La₈PdSn₂ [C2/m], La and Sn on each other's sites, charge: 0 | ML-DFT (r2SCAN) | energy to exchange two nearby atoms: 1.2 eV
Ba₃SbN [P6₃/mmc], Ba and Sb on each other's sites, charge: 0 | ML-r2SCAN+rVV10 | energy to exchange two nearby atoms: 6.6 eV
Rb3Bi(PO4)2 [P-3m1], Rb and Bi on each other's sites, charge: 0 | ML-DFT (r2SCAN) | energy to exchange two nearby atoms: 1.5 eV
Hf₄FeCu₃ [I4/mmm], Fe and Cu on each other's sites, charge: 0 | ML-DFT (r2SCAN) | energy to exchange two nearby atoms: 0.0 eV
Co₅N₁₆ [Pmma], N and Co on each other's sites, charge: 0 | ML-DFT (r2SCAN) | energy to exchange two nearby atoms: 3.2 eV
Ti₄B₃O [R3̄m], B and O on each other's sites, charge: 0 | ML-DFT (r2SCAN) | energy to exchange two nearby atoms: 0.6 eV
Hg4CdS5 [P3m1], Cd and Hg on each other's sites, charge: 0 | ML-r2SCAN+rVV10 | energy to exchange two nearby atoms: -0.1 eV
Y₂ZrPt₉ [P4/mmm], Pt and Zr on each other's sites, charge: 0 | ML-DFT (r2SCAN) | energy to exchange two nearby atoms: 2.0 eV
C₉H₁₇BrO₆ [R3̄], Br and O on each other's sites, charge: 0 | ML-r2SCAN+rVV10 | energy to exchange two nearby atoms: 2.8 eV
ordered Hg₀.₈Cd₀.₂Se [I4̄], Hg and Se on each other's sites, charge: 0 | ML-DFT (r2SCAN) | energy to exchange two nearby atoms: 2.1 eV
LaAlSi₂ [Cmcm], Al and Si on each other's sites, charge: 0 | ML-DFT (r2SCAN) | energy to exchange two nearby atoms: 0.7 eV
MnC₁₀O₂N₈H₈ [P1̄], N and C on each other's sites, charge: 0 | ML-DFT (r2SCAN) | energy to exchange two nearby atoms: 0.4 eV